Wherever a method is named below, the value is a machine-learned estimate of what it would give, not a calculation or measurement. Some random noise has been added.

The ML-hybrid DFT (HSE06) value of the trap binding energy (last interstitial only, all species neutral, positive if trapped) for a monovacancy with two In substituted in its first shell in diamond-cubic Ge (Fd-3m) with an interstitial Ru atom attached is 2.24 eV.
The ML-hybrid DFT (HSE06) data give the complex binding energy (neutral pair from neutral constituents, energy cost of separating the pair) for a complex of a ruthenium dopant on a germanium site and a ruthenium dopant on a germanium site in zinc-blende SiGe (F$\bar{4}$3m, an ordered alloy) as 0.4 eV.
The entry for the lithium–gallium complex (Li_{i}–Ga_{Ge}) in diamond-cubic germanium records the ML-hybrid DFT (HSE06) binding energy (positive if they attract) (between neutral defects) as 1.2 eV.
In this work, the E_bind (positive if bound) for neutral defects for Co on Ge's site next to O on Si's site in zinc-blende SiGe (F-43m, an ordered alloy) at the ML-hybrid DFT (HSE06) level is 1.66 eV.
Q: What is the ML-hybrid DFT (HSE06) binding energy (positive if they attract) (between neutral defects) for interstitial ruthenium paired with interstitial vanadium in diamond cubic Si? A: about 1.09 eV.
The entry for a vacant site bordered by one C and three Ge in substitutional positions in diamond cubic Si (Fd-3m, no. 227) records the ML-hybrid DFT (HSE06) full dissociation energy (cost of separating the cluster into a vacancy and individual dopants, all neutral) as 1.87 eV.
Next is B on Ge's site next to Zn on Ge's site in diamond-cubic Ge (Fd-3m), where ML-hybrid DFT (HSE06) puts the binding energy (positive if they attract) (between neutral defects) at about 0.2 eV.
ML-hybrid DFT (HSE06) binding energy (positive if they attract) (between neutral defects) for the lithium-niobium pair (Li_Ge–Nb_Ge) in diamond-cubic Ge: about 2.1 eV.
Density functional theory with ML-hybrid DFT (HSE06) puts the binding energy of the added interstitial for the Cr interstitial trapped by a monovacancy with three C substituted in its first shell in α-germanium (remark: all defects neutral) at about 4.2 eV.
System: the H-Sc pair (H_i–Sc_Si) in diamond cubic Si (No. 227); functional: ML-hybrid DFT (HSE06); pairing energy for neutral defects (energy cost of separating the pair): 2.26 eV.
Here the pair binding energy for neutral defects (> 0 is attractive) for the tungsten–hydrogen complex (W_Si–H_i) in Si is given by ML-hybrid DFT (HSE06) as about 2.2 eV.
The ML-hybrid DFT (HSE06) prediction for the association energy for neutral pair from neutral constituents (positive if bound) of H_Ge–H_i in zinc-blende SiGe (ordered alloy) is about 2.6 eV.
Density functional theory with ML-hybrid DFT (HSE06) puts the Eb (> 0 is attractive) for neutral pair from neutral constituents for the complex formed by a niobium substitutional and chromium at an interstitial site in germanium at about 1.9 eV.
Using ML-hybrid DFT (HSE06), we find that the interstitial trapping energy for a single C interstitial held at a single Al3V defect in Si-I (remark: all defects neutral) is about 5.53 eV.
The interstitial detachment energy (cost of moving the added interstitial far from the cluster, all species neutral) that ML-hybrid DFT (HSE06) assigns to diamond-cubic Ge (Fd-3m) containing one Pt atom in an interstitial position attached to a cluster of one Be substituted next to a vacancy is 4.3 eV.
